Estimated by a model fitted to DFT

According to ML-predicted r²SCAN+rVV10, cubic NbIr$_{3}$ (100) on top of monoclinic Bi$_{2}$Se$_{3}$O$_{10}$ (100) (remark: this method failed a lab check: work of separation) has a separation work of 3.06 J/m².
At the ML-predicted r²SCAN+rVV10 level, cubic Co$_{2}$FeAl (111) on top of hexagonal Nb$_{3}$S$_{4}$ (10$\bar{1}$0) shows a separation work of 2.45 J/m².